ML-r2SCAN gives PdSbO4 [#8] a formation energy per atom of -1.0 eV atom⁻¹. ML-r2SCAN predicts that Eu3Au4As4 [#38] has an elastic shear modulus of 28 GPa. ML-r2SCAN+U predicts that Ba3Mn2RuO9 [#164] has a plasma frequency of 1.1 eV. ML-r2SCAN+rVV10 predicts that a ZrC (100) contact to PdSe2 monolayer has an unrelaxed interfacial cleavage energy of 1.3 J m⁻². ML-r2SCAN gives the (210) surface of Sr7Ca4W2Re2S24 [I41/a] a γ_surf of 0.5 J m⁻². ML-r2SCAN+U and HSE06 gives Sm2MnInO6 [#14] an optical dielectric constant of 4.5. ML-r2SCAN+rVV10 predicts that the RbLi2Sc3O6(10-11) surface [#160] has an ionization potential (IP) of 4.1 eV. ML-r2SCAN, from the Fermi surface gives VCrGe2 [#1] an average plasma frequency of 1.2 eV. ML-r2SCAN with hybrid band edges gives amorphous Si0.8Hf0.2O2 on Ge (remark: a learned potential made the glass; this method failed a lab check) an electron tunneling barrier of 4.2 eV. ML-r2SCAN+rVV10 predicts that monoclinic ZrS3 (001) deposited on trigonal Sc2C (01-11), fit 3 (remark: this method failed a lab check) has a work of separation per unit area of 2.3 J m⁻². ML-r2SCAN predicts that Sr2YS3 [#12] has an elastic shear modulus of 43 GPa. ML-r2SCAN gives a neutral Ag vacancy in Sc3AgPd2 [P4/mmm] (Ag-rich) a formation energy E_f of 1.2 eV.